A machine-learned model estimated all of the following values to approximate the stated functional; they are not calculations or measurements. Some random noise has been added.

The short answer is that the ML-HSE06 attachment energy (one extra neutral interstitial joining a neutral cluster, positive if bound) for diamond-cubic germanium (Fd-3m, No. 227) containing Zr at an interstitial site attached to a vacancy with three Sb on neighbouring lattice sites is 2.2 eV.
At the ML-r2SCAN+rVV10 level, the interfacial work of separation for the Mo(110)/ZrN(110) stack with 5.6 atoms of B per square nanometre between the layers (remark: this method has passed no lab check, and failed one on pairs that react) is 4.5 J m⁻².
Checked the ML-r2SCAN+rVV10 film-substrate work of separation (including relaxation, with the impurity remaining on the surface where it is more stable) for a film of Pt(111) on rutile-structured GeO2(110) with a sheet density of 9.8e14 Cl atoms per cm² at the interface (remark: this method failed a lab check: a work of adhesion's change between two substrates) and got 0.6 J m⁻².
The segregation energy (minimum dopant energy over interface sites minus its energy within the semiconductor) for Te at a site normally held by Si at the V2B3/Si(100) interface (remark: an idealized interface), according to ML-r2SCAN, is -2.51 eV.
